Estimates from a network trained on simulations for possibly hypothetical materials (not simulated directly)

Calculations on B2BaIrRh (space group No. 119) with ML-r²SCAN yield an elastic constant (C11) of 260 GPa. Calculations on AgMnO6V2 (space group No. 65) with ML-r²SCAN yield an elastic constant (C11) of 202 GPa. With ML-r²SCAN, we obtain for CoGe2Sc2 (space group No. 12) an elastic constant (C11) of 198 GPa. With ML-r2SCAN+rVV10, we obtain for AuLa5S4 (space group No. 12) an elastic constant (C11) of 121 GPa. With ML-r²SCAN, we obtain for Al3InLa2Pd4 (space group No. 115) an elastic constant (C11) of 128 GPa. With ML-r2SCAN+rVV10, we obtain for PtBaF6 (space group C2/m) an elastic constant (C11) of 82 GPa. Calculations on BHfPt2 (space group No. 63) with ML-r²SCAN yield an elastic constant (C11) of 364 GPa. With ML-r²SCAN, we obtain for As2CFTi4 (space group No. 164) an elastic constant (C11) of 236 GPa. With ML-r²SCAN, we obtain for B8Mn7Sr2 (space group No. 84) an elastic constant (C11) of 244 GPa. With ML-r²SCAN, we obtain for AlIr2Zr2 (space group No. 71) an elastic constant (C11) of 276 GPa. Calculations on BaSe3Te (space group No. 14) with ML-r2SCAN+rVV10 yield an elastic constant (C11) of 44 GPa. With ML-r²SCAN, we obtain for HfCoBC (space group P4/nmm) an elastic constant (C11) of 417 GPa. With ML-r²SCAN, we obtain for AgTe2 (space group No. 205) an elastic constant (C11) of 70 GPa. With ML-r²SCAN, we obtain for Al3BiLa12 (space group No. 123) an elastic constant (C11) of 62 GPa. With ML-r²SCAN, we obtain for TiRh7 (space group Fm-3m) an elastic constant (C11) of 416 GPa. With ML-r²SCAN, we obtain for As3Ba2Pd4Sc (space group No. 115) an elastic constant (C11) of 125 GPa. Calculations on As10Se3 (space group No. 166) with ML-r2SCAN+rVV10 yield an elastic constant (C11) of 126 GPa. Calculations on BaCuRh2 (space group No. 166) with ML-r²SCAN yield an elastic constant (C11) of 204 GPa. With ML-r²SCAN, we obtain for LaMoPb (space group No. 62) an elastic constant (C11) of 124 GPa. Calculations on Cu2GaInNi2Ti2 (space group No. 115) with ML-r²SCAN yield an elastic constant (C11) of 264 GPa. With ML-r²SCAN, we obtain for ordered Sr1.5Ca0.5Ge (space group No. 72) an elastic constant (C11) of 54 GPa. With ML-r²SCAN, we obtain for Ca2La9Ni12Rh3Sc4 (space group No. 189) an elastic constant (C11) of 101 GPa. Calculations on MgN6Ta5 (space group No. 12) with ML-r²SCAN yield an elastic constant (C11) of 551 GPa. With ML-r²SCAN, we obtain for Cu4LaSr3 (space group No. 123) an elastic constant (C11) of 65 GPa. With ML-r²SCAN, we obtain for F4Rb2V (space group No. 139) an elastic constant (C11) of 94 GPa. With ML-r²SCAN, we obtain for MoRu3Ti4 (space group No. 123) an elastic constant (C11) of 392 GPa. With ML-r²SCAN, we obtain for Fe2Ge4ScY4 (space group No. 166) an elastic constant (C11) of 159 GPa. Calculations on AlRh2W (space group No. 139) with ML-r²SCAN yield an elastic constant (C11) of 361 GPa. With ML-r²SCAN, we obtain for SrCaPd2Ge2 (space group P4mm) an elastic constant (C11) of 108 GPa. Calculations on K2O9P4Sc2Zn3 (space group No. 2) with ML-r²SCAN yield an elastic constant (C11) of 109 GPa. Calculations on AlF6MgSc (space group No. 149) with ML-r²SCAN yield an elastic constant (C11) of 152 GPa. With ML-r²SCAN, we obtain for AlB2-type beryllium diboride an elastic constant (C11) of 569 GPa.